Machine-learning estimates, not calculations

Formula; Functional; Work of separation [J/m²]
Mo2C (101)/AlB2-type YSi2 (11-20) stack; ML-r2SCAN+rVV10; 3.46